{"formula": "C2H4N5NaO6", "sg": "C2/c, #15", "xc": "ML-r2SCAN+rVV10", "mean electron effective mass [m_e]": 11}
{"formula": "GaOBr3", "sg": "P41, #76", "xc": "ML-r2SCAN+U", "mean electron effective mass [m_e]": 2.1}
{"formula": "Rb3InO2", "sg": "Pnnm, #58", "xc": "ML-r2SCAN+rVV10", "mean electron effective mass [m_e]": 1.0}
{"formula": "Ge28H28Br2N4O10Zn", "sg": "P-1, #2", "xc": "ML-r2SCAN+rVV10", "mean electron effective mass [m_e]": 1.9}
{"formula": "SmAl4C3N", "sg": "P21/m, #11", "xc": "ML-r2SCAN, without spin-orbit coupling, over all directions", "mean electron effective mass [m_e]": 0.4}
{"formula": "ZnOS", "sg": "I4/mmm, #139", "xc": "ML-r2SCAN+rVV10", "mean electron effective mass [m_e]": 0.4}
{"formula": "C7H11CuBr2N2", "sg": "C2/m, #12", "xc": "ML-r2SCAN+rVV10", "mean electron effective mass [m_e]": 5}
{"formula": "NaAcZn2F8", "sg": "Cc, #9", "xc": "ML-r2SCAN meta-GGA", "mean electron effective mass [m_e]": 0.5}
{"formula": "KZn(HSO4)(H2SO4)·H2O", "sg": "P-1, #2", "xc": "ML-r2SCAN meta-GGA", "mean electron effective mass [m_e]": 0.5}
{"formula": "Cs2Ce2MnPdO8", "sg": "C2/m, #12", "xc": "ML-r2SCAN+U", "mean electron effective mass [m_e]": 15}
{"formula": "La36Mo5TeO72", "sg": "P-1, #2", "xc": "ML-r2SCAN meta-GGA", "mean electron effective mass [m_e]": 12}
{"formula": "NaMnAs2O7", "sg": "P-1, #2", "xc": "ML-r2SCAN+U", "mean electron effective mass [m_e]": 2.6}
{"formula": "LaY14GaO21", "sg": "C2, #5", "xc": "ML-r2SCAN meta-GGA", "mean electron effective mass [m_e]": 1.1}
{"formula": "orthorhombic perovskite YScO3", "xc": "ML-r2SCAN meta-GGA", "mean electron effective mass [m_e]": 2.5}
{"formula": "LaAlCo2Cu4O8", "sg": "P-3m1, #164", "xc": "ML-r2SCAN meta-GGA", "mean electron effective mass [m_e]": 1.5}
{"formula": "Ba12BrN6ClF4", "sg": "P-1", "xc": "ML-r2SCAN meta-GGA", "mean electron effective mass [m_e]": 0.8}
{"formula": "MgOF·F2O", "sg": "P21/c", "xc": "ML-r2SCAN meta-GGA", "mean electron effective mass [m_e]": 19}
{"formula": "Mg3Ga2Sb2N2", "sg": "F-43m, #216", "xc": "ML-r2SCAN meta-GGA", "mean electron effective mass [m_e]": 0.18}
{"formula": "NaBaRhO3", "sg": "C2/m, #12", "xc": "ML-r2SCAN meta-GGA", "mean electron effective mass [m_e]": 2.2}
{"formula": "CsRbTeO3", "sg": "P-3m1, #164", "xc": "ML-r2SCAN meta-GGA", "mean electron effective mass [m_e]": 1.5}
{"formula": "K2Ag2TiS4", "sg": "C2/m", "xc": "ML-r2SCAN meta-GGA", "mean electron effective mass [m_e]": 1.1}
{"formula": "RbHfF5", "sg": "P21, #4", "xc": "ML-r2SCAN+rVV10", "mean electron effective mass [m_e]": 1.9}
{"formula": "Mg2MnO4", "sg": "P4122, #91", "xc": "ML-r2SCAN meta-GGA", "mean electron effective mass [m_e]": 5}
{"formula": "C14H15NO7", "sg": "P21, #4", "xc": "ML-r2SCAN+rVV10", "mean electron effective mass [m_e]": 10}